the KxNa1−xNbO3 (x = 0.5)–KTaxNb1−xO3 (x = 0.25) heterointerface, (001) orientation, at the in-plane lattice constant of K0.5Ag0.5TaO3 was studied in an ML model of a dielectric-dependent hybrid + spin-orbit coupling (remark: this method failed a lab check), where its valence band offset Ev(K0.5Na0.5NbO3) − Ev(KTa0.25Nb0.75O3) equals 0.08 eV.
Within an ML model of a dielectric-dependent hybrid + spin-orbit coupling, CaSnO3/LaAl0.5In0.5O3 on BaTiO3(001) (remark: this method failed a lab check) is found to have a valence band offset Ev(CaSnO3) − Ev(LaAl0.5In0.5O3) of -0.66 eV.
the CaZrO3–Ba0.5Sr0.5Hf0.25Ti0.75O3 heterointerface, (001) orientation, at the in-plane lattice constant of Sr0.5Pb0.5HfO3 was studied in an ML model of a dielectric-dependent hybrid + spin-orbit coupling (remark: this method failed a lab check), where its valence band offset Ev(CaZrO3) − Ev(Ba0.5Sr0.5Hf0.25Ti0.75O3) equals -0.68 eV.
the β-Al0.75In0.5Ga0.75O3–β-(AlxGa1−x)2O3 (x = 0.625) heterointerface, (010) orientation, at the in-plane lattice constant of β-In0.5Ga1.5O3 was studied in an ML model of a dielectric-dependent hybrid + spin-orbit coupling (remark: this method failed a lab check), where its valence band offset Ev(β-Al0.75In0.5Ga0.75O3) − Ev(β-Al1.25Ga0.75O3) equals 0.06 eV.
Within an ML model of a dielectric-dependent hybrid + spin-orbit coupling, the YInO3–KTaxNb1−xO3 (x = 0.5) heterointerface, (001) orientation, at the in-plane lattice constant of Y0.5Bi0.5Al0.25Sc0.75O3 (remark: this method failed a lab check) is found to have a valence band offset Ev(YInO3) − Ev(KTa0.5Nb0.5O3) of 0.20 eV.
the PbZrO3–SrxPb1−xTiO3 (x = 0.5) heterointerface, (001) orientation, at the in-plane lattice constant of La0.5Bi0.5ScO3 was studied in an ML model of a dielectric-dependent hybrid + spin-orbit coupling (remark: this method failed a lab check), where its valence band offset Ev(PbZrO3) − Ev(Sr0.5Pb0.5TiO3) equals -0.09 eV.
Within an ML model of a dielectric-dependent hybrid + spin-orbit coupling, KTa0.5Nb0.5O3/AgSbO3 on SrHfO3(001) (remark: this method failed a lab check) is found to have a valence band offset Ev(KTa0.5Nb0.5O3) − Ev(AgSbO3) of -0.46 eV.
Within an ML model of a dielectric-dependent hybrid + spin-orbit coupling, the β-(AlxIn1−x)2O3 (x = 0.75)–β-Al0.75In0.5Ga0.75O3 heterointerface, (−201) orientation, at the in-plane lattice constant of β-Al0.25Ga1.75O3 (remark: this method failed a lab check) is found to have a valence band offset Ev(β-Al1.5In0.5O3) − Ev(β-Al0.75In0.5Ga0.75O3) of -0.35 eV.